Output of a DFT surrogate.

Compound, Space group, Method, Plasmonic quality −ε1/ε2 at 633 nm
AlCoPt2, P4/mmm, ML-r²SCAN, 0.1